Mg<sub>3</sub>Be<sub>3</sub>Co<sub>2</sub>Se<sub>8</sub> [P2<sub>1</sub>/c, no. 14]; ML-r2SCAN meta-GGA; static permittivity: 8.6
BaIn<sub>2</sub>Te<sub>2</sub>S<sub>2</sub> [Cccm, no. 66]; ML-r2SCAN and r2SCAN+rVV10; static permittivity: 10.4
Li<sub>5</sub>YS<sub>4</sub> [Immm, no. 71]; ML-r2SCAN and r2SCAN+rVV10; static permittivity: 10.6
Sr3As2O8 [R-3c]; ML-r2SCAN and r2SCAN+rVV10; static permittivity: 15.0
Y<sub>7</sub>Al<sub>11</sub>Si<sub>3</sub>Pt<sub>7</sub>O<sub>47</sub> [Pbam, no. 55]; ML-r2SCAN meta-GGA; static permittivity: 11.5
Ba<sub>6</sub>HfO<sub>8</sub> [Fm-3m, no. 225]; ML-PBE0; static permittivity: 24.2
Ba9Si4Se [I4/m]; ML-r2SCAN meta-GGA; static permittivity: 33.9
Sr<sub>4</sub>Ca<sub>3</sub>O<sub>10</sub> [P2<sub>1</sub>/m, no. 11]; ML-HSE06 hybrid DFT; static permittivity: 15.0
CaMoO4 [I-4m2]; ML-r2SCAN meta-GGA; static permittivity: 7.2
AgRhS2 [R3m]; ML-r2SCAN and r2SCAN+rVV10; static permittivity: 16.1
ordered YTa<sub>0.1</sub>Nb<sub>0.9</sub>O<sub>4</sub> [P2, no. 3]; ML-r2SCAN meta-GGA; static permittivity: 27.1
CrFeCl<sub>2</sub>O<sub>2</sub> [P2<sub>1</sub>/c, no. 14]; ML-r2SCAN+U+rVV10 and HSE06; static permittivity: 8.3